Estimates, from a fitted model

compound | ML-estimated thermal conductivity [W/(cm K)]
KNa2RhF6 (space group Fm-3m) 0.0143
Hf3Ni3S4 0.078
Zn6Bi2Te3Se4S2 0.0088
Cs4FeCl6 (space group R-3c) 0.0062
CuTi0.77Co1.23S4 0.0198
Dy6Ti6W2O27 0.0208
NK4K2AsO4 0.0103
NbSe1.3O0.7 0.0350